Estimated by a model fitted to DFT

formula; method; remark; interfacial work of separation [J/m^2]
film of cubic ScAs (100) on hexagonal Be (0001); surrogate r²SCAN+rVV10; -; 1.32
film of hexagonal Re (0001) on cubic CoSi (111); surrogate r²SCAN+rVV10; -; 4.5
Be(0001) on VC(110) (rock salt structure); surrogate r²SCAN+rVV10; this method has passed no lab check, and failed one on pairs that react; 4.22
film of cubic BaSnO3 (100) on orthorhombic BaZnOS (010); surrogate r²SCAN+rVV10; -; 0.8
film of hexagonal WC (11-20) on tetragonal Mo2B (101); surrogate r²SCAN+rVV10; -; 5.25
film of monoclinic Cu2SnS3 (010) on tetragonal Cu2ZnGeS4 (110); surrogate r²SCAN+rVV10; -; 0.91
film of hexagonal MoP (10-10) on cubic OsSi (110); surrogate r²SCAN+rVV10; this method failed a lab check: work of separation; 2.86
film of cubic HfRu (110) on cubic antiperovskite Na3OCl (100); surrogate r²SCAN+rVV10; this method failed a lab check: work of separation; 1.63
Fm-3m Ar(100) on R-3m LiRhO2(0001); surrogate r²SCAN+rVV10; -; 0.13
film of TiSi2 (010) [Cmcm] on cubic BaO (100); surrogate r²SCAN+rVV10; this method failed a lab check: work of separation; 1.08
film of face-centered cubic Pt (100) on orthorhombic Pd3Te2 (021); surrogate r²SCAN+rVV10; -; 2.95
film of β-Ta2N (10-10) on rhombohedral ZnSnF6 (01-12); surrogate r²SCAN+rVV10; this method failed a lab check: work of separation; 3.15